A fitted model's guesses for real and hypothetical materials

formula, space group, system, functional, remark, result
crystalline TiAlC₂ on an a-SiO₂ substrate, -, -, ML-r2SCAN, a learned potential made the glass, unrelaxed interfacial separation energy per unit area 2.19 J/m²
FeZn₃Al₂, I4/m, "vacancy-mediated Zn self-diffusion, path: the easiest", ML-r2SCAN on a learned potential's paths, -, migration barrier 0.44 eV
TiTlLiF₆, P312, "interstitial F diffusion, ion charge: -1, path: the easiest", ML-r2SCAN on a learned potential's paths, -, migration barrier 0.26 eV
amorphous Si79Al21 oxynitride with 13% N, -, -, ML-HSE06, a learned potential made the glass, estimated band gap (tail states included) 5.19 eV
a-(HfO₂)₀.₅₄₅(ZrO₂)₀.₃₈₅(P₂O₅)₀.₀₇, -, -, ML-r2SCAN+rVV10, a learned potential made the glass, density 6.99 g/cm^3
Mg3Ti2Zn16In3, Pmma, -, ML-r2SCAN, -, plasma energy ħω_p 3.52 eV
BiCdRh(110), F4̄3m, -, ML-r2SCAN, -, surface energy per unit area 0.80 J/m²
TaTiAgRaO₆, F4̄3m, -, ML-HSE06, -, electronic contribution to the dielectric constant 5.47